Machine-learning estimates, not calculations

At the surrogate r²SCAN+rVV10 level, a cubic LaPt2(100)/tetragonal MgAs4(100) junction (remark: this method failed a lab check: work of separation) shows a work of separation of 2.4 J/m².